Crystal	Functional	Remark	Formation energy E_f [eV/atom]
amorphous Zn-Zr-Mg-O (cation ratio Zn:Zr:Mg = 79:13:8)	ML-r²SCAN+rVV10	a learned potential made the glass	-2.01
amorphous Ge50As22Se28	ML-r²SCAN+rVV10	a learned potential made the glass	0.00
amorphous Ge-Se-In-Sb (26 at.% Se, 26 at.% In and 11 at.% Sb, balance Ge)	ML-r²SCAN+rVV10	a learned potential made the glass	-0.13
amorphous SiC0.163 (mass density 2.453 g cm⁻³)	ML-r²SCAN+rVV10	a learned potential made the glass	0.27
amorphous La34Bi32Te21W13 oxide	ML-r²SCAN+rVV10	a learned potential made the glass	-2.27
amorphous Se-Te-Sb-Al (22 at.% Te, 17 at.% Sb and 10 at.% Al, balance Se)	ML-r²SCAN+rVV10	a learned potential made the glass	-0.23
amorphous Ga-Zr (23 at.% Zr, balance Ga, mass density 2.253 g cm⁻³)	ML-r²SCAN+rVV10	a learned potential made the glass	-0.18
amorphous SiBON (21.6 at.% Si, 16.3 at.% B, 50.9 at.% O and 11.2 at.% N)	ML-r²SCAN+rVV10	a learned potential made the glass	-2.40
amorphous hafnium scandium zirconium titanium oxide (Hf0.65Sc0.14Zr0.12Ti0.09O1.93)	ML-r²SCAN+rVV10	a learned potential made the glass	-3.71
amorphous In40Zn28Ga16Mg16 oxide	ML-r²SCAN+rVV10	a learned potential made the glass	-1.91
amorphous Ti-Al-Cu (28 at.% Al and 18 at.% Cu, balance Ti)	ML-r²SCAN	a learned potential made the glass	-0.14
amorphous barium zirconium lanthanum oxide (Ba0.54Zr0.24La0.22O1.35)	ML-r²SCAN+rVV10	a learned potential made the glass	-3.34
amorphous Sn40Ga25Ho23Zn12 oxide	ML-r²SCAN+rVV10	a learned potential made the glass	-2.25
amorphous Co69Ni23Hf8	ML-r²SCAN	a learned potential made the glass	0.02
amorphous niobium aluminum titanium oxide (Nb0.36Al0.34Ti0.3O2.01)	ML-r²SCAN+rVV10	a learned potential made the glass	-3.08
amorphous Ti-Co-B (31 at.% Co and 9 at.% B, balance Ti)	ML-r²SCAN	a learned potential made the glass	-0.16
amorphous yttrium scandium silicon oxide (Y0.44Sc0.31Si0.25O1.625)	ML-r²SCAN+rVV10	a learned potential made the glass	-3.63
amorphous Mg78H22 at 1.958 g/cm³	ML-r²SCAN+rVV10	a learned potential made the glass	0.00
amorphous Sb44Se24Te32	ML-r²SCAN+rVV10	a learned potential made the glass	-0.06
amorphous Bi-P-O (cation ratio Bi:P = 97:3)	ML-r²SCAN+rVV10	a learned potential made the glass	-1.34
amorphous silicon calcium aluminum oxide (Si0.69Ca0.25Al0.06O1.72)	ML-r²SCAN+rVV10	a learned potential made the glass	-3.10
amorphous zirconium aluminum titanium lutetium oxide (Zr0.31Al0.31Ti0.26Lu0.12O1.785)	ML-r²SCAN+rVV10	a learned potential made the glass	-3.46
amorphous Te59Si23Al18 oxide	ML-r²SCAN+rVV10	a learned potential made the glass	-1.84
amorphous AlLuON (23.7 at.% Al, 20.2 at.% Lu, 37.1 at.% O and 19.1 at.% N)	ML-r²SCAN+rVV10	a learned potential made the glass	-2.76